Estimated by a model fitted to DFT

| formula | method | remark | result |
|---|---|---|---|
| Pt3Te4 (0001) (R-3m)/Zn3Mo2O9 (001) (P2_1/m) | surrogate r2SCAN+rVV10 | this method failed a lab check: work of separation | work of interfacial separation 0.3 J/m² |
| Ni (001) bonded to CaTiO3 (100) (orthorhombic perovskite structure) | surrogate r2SCAN+rVV10 | this method failed a lab check: a work of adhesion's change between two substrates | work of separation (WoS) 1.5 J/m² |
| CuAl (001) (C2/m)/Zr3O (10-11) (R-3c) | surrogate r2SCAN+rVV10 | - | work of interfacial separation 3.2 J/m² |
| YCuO2 (10-10) (P6_3/mmc)/BAs (111)B (F-43m) | surrogate r2SCAN+rVV10 | - | work of interfacial separation 0.9 J/m² |
| Ra (110) (Im-3m)/La (100) (Fm-3m) | surrogate r2SCAN+rVV10 | - | work of interfacial separation 0.9 J/m² |
| Fm-3m ThGe(100) on I-43m Pd16S7(110) | surrogate r2SCAN+rVV10 | - | work of interfacial separation 2.9 J/m² |
| Pnma Pt2Ge3(100) on F-43m InSb(110) | surrogate r2SCAN+rVV10 | this method failed a lab check: work of separation | work of interfacial separation 1.3 J/m² |
| NbN (100) (Fm-3m)/WB2 (0001) (P6_3/mmc) | surrogate r2SCAN+rVV10 | - | work of interfacial separation 3.5 J/m² |
| BeTe (110) (F-43m)/ZnSnP2 (110) (I-42d) | surrogate r2SCAN+rVV10 | - | work of interfacial separation 1.5 J/m² |
| Fm-3m Pt(110) on I41/a SrZnF4(001) | surrogate r2SCAN+rVV10 | this method failed a lab check: work of separation | work of interfacial separation 0.8 J/m² |
| K(110) on Si-ended RuSi(111) (caesium chloride structure) | surrogate r2SCAN+rVV10 | this method has passed no lab check, and failed one on pairs that react | work of separation (WoS) 1.3 J/m² |
| RhSi (110) (P2_13)/La2TiO5 (100) (Pnma) | surrogate r2SCAN+rVV10 | this method failed a lab check: work of separation | work of interfacial separation 1.6 J/m² |